Surrogate-model predictions

formula  functional  remark  separation work [J/m2]
P4/mmm FePt(001) on I41/amd YSi2(101)  surrogate r²SCAN+rVV10  -  4.69
Pnma SrRuO3 (010) with an Im-3m Ta (110) overlayer  surrogate r²SCAN+rVV10  -  5.65
I-42d CuGaS2 (110) with a Fd-3m YIr2 (110) overlayer  surrogate r²SCAN+rVV10  this method failed a lab check: work of separation  2.31
Fm-3m TiC(100) on Pnma Ru2Si(001)  surrogate r²SCAN+rVV10  -  2.88
Pnma SnS (100) with a Pnnm InS (010) overlayer  surrogate r²SCAN+rVV10  -  0.43
P-6m2 NbN (10-10) with a Pm-3m TiIr3 (111) overlayer  surrogate r²SCAN+rVV10  -  3.06
C2/c SrGa4O7 (100) with a P-62m TaN (11-20) overlayer  surrogate r²SCAN+rVV10  this method failed a lab check: work of separation  1.85
P63/mmc Ti2AlN(0001) on P4/nmm BiOBr(001)  surrogate r²SCAN+rVV10  this method failed a lab check: work of separation  1.56